ML-r2SCAN+rVV10 with HSE06 band edges gives the orthorhombic BaAu2P4 (001)/monoclinic SrNb2O6 (010) interface a VBO (BaAu2P4 relative to SrNb2O6) of 3.68 eV.

ML-r2SCAN+rVV10 with HSE06 band edges gives Pnma Cs2S(001) on Pnma LaYO3(100) a VBO (Cs2S relative to LaYO3) of 1.68 eV.

ML-r2SCAN+rVV10 with HSE06 band edges predicts that F-43m InP(111)B on P3121 AlPO4(0001) has a VBO (InP relative to AlPO4) of 3.17 eV.

ML-r2SCAN+rVV10 with HSE06 band edges gives the monoclinic BiVO4 (010)/tetragonal HgCdTe2 (100) [zincblende (110)] interface a VBO (BiVO4 relative to HgCdTe2) of -2.46 eV.

ML-r2SCAN+rVV10 with HSE06 band edges predicts that the cubic NaCl (110)/CoInO2 (01-12) [R-3m] interface has a VBO (NaCl relative to CoInO2) of -2.94 eV.

ML-r2SCAN+rVV10 with HSE06 band edges predicts that the TiO2 (100) [P4_2/mnm]/hexagonal GdInO3 (10-10) interface (remark: 4f levels left out) has a VBO (TiO2 relative to GdInO3) of 0.09 eV.

ML-r2SCAN+rVV10 with HSE06 band edges predicts that the orthorhombic KAs (010)/cubic KMgF3 (100) interface has a VBO (KAs relative to KMgF3) of 6.55 eV.

ML-r2SCAN+rVV10 with HSE06 band edges gives the hexagonal CdBr2 (0001) [4H polytype]/Ga4Sn3O12 (001) [P-1] interface a VBO (CdBr2 relative to Ga4Sn3O12) of 0.56 eV.

ML-r2SCAN+rVV10 with HSE06 band edges gives the tetragonal Pb2ZrTiO6 (110) [perovskite (100)]/tetragonal AlInP2 (100) [zincblende (110)] interface a VBO (Pb2ZrTiO6 relative to AlInP2) of -1.80 eV.

ML-r2SCAN+rVV10 with HSE06 band edges predicts that the tetragonal CuGaSe2 (110)/cubic La2Zr2O7 (110) interface has a VBO (CuGaSe2 relative to La2Zr2O7) of 2.59 eV.

ML-r2SCAN+rVV10 with HSE06 band edges predicts that the rhombohedral AlF3 (10-14)/orthorhombic MgSiN2 (010) interface, coincidence cell 2 has a VBO (AlF3 relative to MgSiN2) of -4.52 eV.

ML-r2SCAN+rVV10 with HSE06 band edges predicts that the tetragonal MgH2 (100)/cubic MgSe (100) interface has a VBO (MgH2 relative to MgSe) of -1.73 eV.

ML-r2SCAN+rVV10 with HSE06 band edges predicts that the hexagonal TlInS2 (10-10)/cubic KZnF3 (110) interface has a VBO (TlInS2 relative to KZnF3) of 3.71 eV.

ML-r2SCAN+rVV10 with HSE06 band edges predicts that the rhombohedral KPrS2 (10-14)/cubic CaF2 (111) interface (remark: 4f levels left out) has a VBO (KPrS2 relative to CaF2) of 4.36 eV.

ML-r2SCAN+rVV10 with HSE06 band edges gives I-42d CuPN2(110) on P6/mmm Li3N(10-10) a VBO (CuPN2 relative to Li3N) of -0.20 eV.

ML-r2SCAN+rVV10 with HSE06 band edges predicts that the cubic Gd2O3 (110)/hexagonal ZnO (11-20) interface (remark: 4f levels left out) has a VBO (Gd2O3 relative to ZnO) of -0.27 eV.

ML-r2SCAN+rVV10 with HSE06 band edges gives the trigonal TiS2 (0001)/hexagonal BeO (10-10) interface a VBO (TiS2 relative to BeO) of 2.21 eV.

ML-r2SCAN+rVV10 with HSE06 band edges predicts that Fd-3m C(100) on Pm-3m CsPbF3(100) has a VBO (C relative to CsPbF3) of -1.27 eV.

ML-r2SCAN+rVV10 with HSE06 band edges predicts that the tetragonal CaCrO4 (100)/cubic ZrOS (110) interface has a VBO (CaCrO4 relative to ZrOS) of -2.37 eV.

ML-r2SCAN+rVV10 with HSE06 band edges gives the cubic KBr (100)/tetragonal PbTiO3 (100) interface a VBO (KBr relative to PbTiO3) of -0.54 eV.

ML-r2SCAN+rVV10 with HSE06 band edges gives the orthorhombic La3TaO7 (110)/hexagonal CdBr2 (0001) [4H polytype] interface a VBO (La3TaO7 relative to CdBr2) of 2.07 eV.

ML-r2SCAN+rVV10 with HSE06 band edges predicts that the trigonal Mg3Sb2 (0001)/hexagonal InGaO3 (11-20) interface has a VBO (Mg3Sb2 relative to InGaO3) of 3.45 eV.

ML-r2SCAN+rVV10 with HSE06 band edges gives the rhombohedral RbTmO2 (0001)/tetragonal InGaSb2 (100) [zincblende (110)] interface (remark: 4f levels left out) a VBO (RbTmO2 relative to InGaSb2) of -0.37 eV.

ML-r2SCAN+rVV10 with HSE06 band edges predicts that I-42d CuGaSe2(110) on R-3m Sr3V2O8(0001) has a VBO (CuGaSe2 relative to Sr3V2O8) of 2.48 eV.

ML-r2SCAN+rVV10 with HSE06 band edges gives the trigonal HfS2 (0001)/orthorhombic TcP3 (100) interface a VBO (HfS2 relative to TcP3) of -0.83 eV.

ML-r2SCAN+rVV10 with HSE06 band edges gives the orthorhombic CaCl2 (010)/tetragonal ZnF2 (101) interface a VBO (CaCl2 relative to ZnF2) of 1.62 eV.

ML-r2SCAN+rVV10 with HSE06 band edges predicts that the cubic RbF (100)/orthorhombic LaOS (201) interface has a VBO (RbF relative to LaOS) of -4.53 eV.

ML-r2SCAN+rVV10 with HSE06 band edges predicts that the trigonal SrMg2Sb2 (0001)/tetragonal NiF2 (101) interface has a VBO (SrMg2Sb2 relative to NiF2) of 3.76 eV.

ML-r2SCAN+rVV10 with HSE06 band edges gives the tetragonal BaTe2 (101)/hexagonal BaAl2O4 (0001) interface a VBO (BaTe2 relative to BaAl2O4) of 3.36 eV.

ML-r2SCAN+rVV10 with HSE06 band edges predicts that P63/mmc InGaO3(11-20) on P21/m TiS3(001), fit 2 has a VBO (InGaO3 relative to TiS3) of -0.68 eV.

ML-r2SCAN+rVV10 with HSE06 band edges predicts that R-3m GaGeTe(0001) on Fm-3m Ar(111) has a VBO (GaGeTe relative to Ar) of 6.25 eV.

ML-r2SCAN+rVV10 with HSE06 band edges predicts that the rhombohedral SrCN2 (01-12)/tetragonal CaHBr (001) interface has a VBO (SrCN2 relative to CaHBr) of 2.09 eV.